At the ML-r²SCAN+rVV10 with HSE06 band edges level, the hexagonal CuAlO2(10-10)/cubic SrF2(111) heterointerface shows a valence band offset of the film with respect to the substrate of 4.55 eV.
According to ML-G0W0 with spin-orbit coupling, Sr2CaRe3N9 [P4_2/m] has an estimated band-gap energy of 3.27 eV.